Machine-learning estimates, not calculations

According to estimated HSE06, a Nb atom occupying a Hf site paired with a V_Hf vacancy in polar orthorhombic HfO2 has an energy released by the reaction Nb_Hf(+1) + v_Hf(0) → Nb_Hf–v_Hf(+1) of 0.4 eV.
At the ML-predicted HSE06 level, substitutional Be on the Si site in the first coordination shell of the Lu-on-Si substitution in 4H-SiC shows a complex binding energy, Be_Si(-2) + Lu_Si(-1) → Be_Si–Lu_Si(-3) of -0.68 eV.
At the ML-predicted HSE06 level, the first-neighbour pair formed by Ti occupying one Mo site and W occupying one Mo site in 2H-MoS2 in P63/mmc shows a binding energy (Fermi level at the valence band's top) of -0.13 eV.
At the estimated HSE06 level, a nearest-neighbor pair of a N atom at an interstitial site and C in place of one N atom in wurtzite GaN shows a defect-pair binding energy for C_N(-1) + N_i(0) → C_N–N_i(-1) of 0.4 eV.